# ML estimates for possibly hypothetical materials (not first-principles results)

Crystal & Space group & Method & Electron band mass [m0] \\
\hline
Si7H5ZrO5Be & C2/c & ML-r2SCAN+rVV10 & 2.03 \\
CdCeSe6 & C2/m & ML-r2SCAN+rVV10 & 21.9 \\
NaBi2W2Cl19 & Cc & ML-r2SCAN+rVV10 & 4.6 \\
PbFe3(Nb2O7)2 & P2_1/c & ML-r2SCAN+U & 3.2 \\
LaAl3C3 & P6_3/mmc & ML-DFT (r2SCAN) & 0.32 \\
RbAc3ScTl3Zn4S12 & P2_1/c & ML-r2SCAN+rVV10 & 1.16 \\
Mg2BeSe3 & P63cm & ML-r2SCAN+rVV10 & 0.29 \\
RbCaUBr6 & P-31c & ML-r2SCAN+U & 9.1 \\
Li6Ca3B2Se8 & Cm & ML-DFT (r2SCAN) & 0.91 \\
Na3ErI6 & C2 & ML-r2SCAN+rVV10 & 1.67 \\
C9H8O4S & P-1 & ML-r2SCAN+rVV10 & 5.3 \\
Ra3La2MoO9 & P-3m1 & ML-DFT (r2SCAN) & 1.49 \\
discandium trisulfide & Fddd & ML-DFT (r2SCAN) & 0.55 \\
Na6Tm3Np3Ge3N16 & C2/m & ML-DFT (r2SCAN) & 9.3 \\
Cs2RuO4 & Pnma & ML-DFT (r2SCAN) & 15.0 \\
ZrMo2O8 & Pmn21 & ML-r2SCAN+rVV10 & 1.03 \\
Li2Mn4P4O19 & Pbca & ML-r2SCAN+U & 2.05 \\
NdAlSi2O7 & Pban & ML-DFT (r2SCAN) & 0.62 \\
NZP-type CsHf2(PO4)3 & - & ML-DFT (r2SCAN) & 3.9 \\
TbIn2Ga3O9 & P-1 & ML-HSE06 with spin-orbit coupling where it matters, over all directions & 0.30 \\
Tl2SiF6 & P1 & ML-DFT (r2SCAN) & 0.81 \\
NaY2RuO6 & P21/c & ML-DFT (r2SCAN) & 6.3 \\
(NH4)2Si(H2P2O7)2·2H2O & P-1 & ML-r2SCAN+U+rVV10 & 0.55 \\
hodgkinsonite (Zn2MnSiO4(OH)2) & - & ML-r2SCAN+U & 0.42 \\
Ba3Na2CaTl2F12 & P1 & ML-r2SCAN+rVV10 & 1.21 \\
Tb4Ti5NbInO20 & P-31c & ML-DFT (r2SCAN) & 3.0 \\
Ca8P5Cl & Pmm2 & ML-r2SCAN+rVV10 & 0.80 \\
RaSrAl4Se4O4 & Fddd & ML-r2SCAN+rVV10 & 0.33 \\
In4Sb2S9 & P-3c1 & ML-DFT (r2SCAN) & 0.53 \\
Rb2AgYCl6 & P2_1/c & ML-r2SCAN+rVV10 & 0.96 \\
C8H10Ag2N6O4Se & C2/c & ML-r2SCAN+rVV10 & 3.4 \\
Ag2Ti(PO4)2 & P-3 & ML-DFT (r2SCAN) & 5.0 \\